Estimated by a model fitted to DFT

* 4H-SiC, +1 state of H_C + V_C complex: ML-r2SCAN kinetic barrier to long-range diffusion 2.66 eV